Properties predicted by machine learning.

With ML-r2SCAN+rVV10 and r2SCAN, we obtain for As2O2(TeO3) (Aem2, no. 39) a maximum shear piezoelectric coefficient d of 27 pC/N.

Calculations on PuMo2O8 (P-1, no. 2) (300 K) with ML-r2SCAN+U+rVV10 yield a frequency at 50% cumulative lattice thermal conductivity of 43 cm⁻¹.

With ML-r2SCAN with HSE06 band edges, we obtain for CaSn3 on ZnO(0001) (remark: this method failed a lab check) a hole barrier height of 2.9 eV.

With ML-r2SCAN, we obtain for Ba6Zr6Al4Zn8Ag3 (Amm2, no. 38) an E-modulus of 60 GPa.

Calculations on hexagonal Co (10-10) on Pt (100) with ML-r2SCAN+rVV10 yield a junction contact potential of -1.0 eV.

Calculations on Mg4CuIr3 (I4/mmm) with ML-r2SCAN yield a ρλ along the worst axis of 14 ×10⁻¹⁶ Ω m².

With ML-r2SCAN, we obtain for Si4MnCo5 (P4/mmm, no. 123) a max. atomic-sphere spin moment ms of 3.5 Bohr magnetons.

With ML-r2SCAN, we obtain for Zr5Cu2Pd2 (Pm-3m, no. 221) an optical dielectric constant (real part, 633 nm) of -8.

With ML-r2SCAN, we obtain for HgBeS2 (Pna21) (at 300 K) a lattice part of the thermal conductivity along c of 1.8 W m-1 K-1.

With ML-r2SCAN, we obtain for La3Ru2Sn7 (Cmmm, no. 65) a reflectance at a wavelength of 550 nm of 50 %.

With ML-r2SCAN, we obtain for Y2RhNi (P4/mmm, no. 123) an optical dielectric constant (real part, 633 nm) of -3.

With ML-r2SCAN, we obtain for Mo2PdB2 (P4/mbm, no. 127) a lowest unscreened intraband plasma energy over electric-field directions of 3.7 eV.